To the reader: each result here is what a machine-learned model estimates the named functional would give, not a calculation or measurement. Some random noise has been added.

For the 1NN complex of the Mn interstitial with In on the Ge sublattice in Ge, ML-HSE06 gives the binding energy (separated minus paired, all defects neutral) as 1.37 eV.
The ML-HSE06 functional places the total association energy (energy released when the vacancy and all dopants come together, all species neutral) for a complex of one vacancy and one As and one Ga on adjoining lattice sites in silicon at 3.18 eV.
The ML-HSE06 data give the total binding energy (fully separated minus clustered, neutral charge states throughout) for a vacancy whose nearest neighbours include four Sn in Ge (Fd-3m) as 2.1 eV.
Note on interstitial Pd paired with W substituting for Si at nearest-neighbour distance in SiGe, ordered as zinc blende (the real alloy is random) (remark: all defects neutral): pairwise binding energy with ML-HSE06 is 2.36 eV.
As for P occupying one Si site as a nearest neighbour of interstitial Cu in silicon, the neutral-pair binding energy (positive when the pair is more stable than its separate neutral parts) with ML-HSE06 comes out at 0.4 eV.
ML-HSE06 pair stabilization energy (energy saved by combining two neutral defects into a neutral complex) for one C atom in an interstitial position trapped at the Ge vacancy in SiGe, ordered as zinc blende (the real alloy is random): 3.94 eV.
ML-HSE06 | a single B atom replacing Si as a nearest neighbour of Pd occupying one Si site in SiGe | binding energy (neutral pair relative to its separate neutral parts, positive if bound) | 0.2 eV
Turning to the nearest-neighbour configuration of one Pd atom in place of a host Ge atom and the Co interstitial in SiGe, the ML-HSE06 binding energy (cost of moving the two defects far apart, all species neutral) amounts to 1.8 eV.
With the ML-HSE06 functional, the total association energy (energy released when the vacancy and all dopants come together, all species neutral) for a vacant site bordered by one Sn and three Mg in substitutional positions in germanium works out to 3.7 eV.
